Machine-learning estimates, not calculations

When Pt at a site normally held by Si with the F_i defect as its nearest neighbour in 4H-SiC is calculated with surrogate HSE06, the binding energy of the pair in charge state +1 is 1.06 eV. When the -3 state of Ni_Ga–V_Ga pair in GaN (wurtzite) is calculated with ML-predicted HSE06, the diffusion barrier is 2.19 eV. We ran ML-estimated HSE06 on a complex of an empty O lattice site and one P atom in place of a host O atom at nearest-neighbour separation in corundum (Al2O3) and found that its energy released by the reaction P_O(0) + v_O(+1) → P_O–v_O(+1) is 2.08 eV. We ran estimated HSE06 on F on O's site next to Li on Hf's site in polar orthorhombic HfO2 (remark: shallow levels aren't counted) and found that its transition level for 0/-2 relative to the VBM is 1.48 eV. When C occupying one O site paired with a vacant Si site at nearest-neighbour distance in alpha-quartz SiO2 in P3221 is calculated with surrogate HSE06 (remark: shallow levels aren't counted), the transition level above valence band (-2/-3) is 6.82 eV. When one Be atom in place of a host B atom as a nearest neighbour of the Mn_B substitutional defect in bulk hexagonal BN is calculated with ML-estimated HSE06, the charge-conserving binding energy for Be_B(-1) + Mn_B(0) → Be_B–Mn_B(-1) is 0.37 eV. We ran estimated HSE06 on the nearest-neighbour configuration of La at a site normally held by Zr and the S-on-O substitution in monoclinic ZrO2 (remark: shallow levels aren't counted) and found that its location of ε(+7/+5) above the valence band edge is 0.32 eV. We ran estimated HSE06 on the 1NN complex of P on the N sublattice with P occupying one Si site in beta-Si3N4 (remark: shallow levels aren't counted) and found that its -1/-3 level, VBM-referenced is 4.96 eV. When P on Si's site next to interstitial Co in diamond cubic Si in Fd-3m is calculated with ML-estimated HSE06, the charge-conserving binding energy for P_Si(+1) + Co_i(0) + e⁻ → P_Si–Co_i(0) is 0.24 eV. We ran ML-predicted HSE06 on the Zn_Si-V_Si pair in Si2N2O in Cmc21 and found that its binding energy evaluated at the conduction band's bottom is -2.64 eV. We ran surrogate HSE06 on the O_Ga-S_O pair in monoclinic Ga2O3 and found that its neutral-state association energy is 1.96 eV. We ran ML-predicted HSE06 on a complex of B at a Ge site and a Zn_Ge substitution in germanium and found that its association energy for B_Ge(-1) + Zn_Ge(-2) → B_Ge–Zn_Ge(-3) is -0.6 eV. We ran ML-predicted r2SCAN on the Hf_Al-V_Al pair in the -2 charge state in wurtzite AlN and found that its activation energy for migration is 2.74 eV. When the Be_In-Ca_In complex in bixbyite In2O3 in Ia-3 is calculated with ML-predicted HSE06, the binding energy evaluated at mid-gap is 0.5 eV. We ran ML-predicted HSE06 on the first-neighbour pair formed by substitutional Sc on the Zr site and La on the Hf sublattice in HfZrO4 in Pc (an ordered alloy) and found that its binding energy for E_F pinned at mid-gap is -0.11 eV.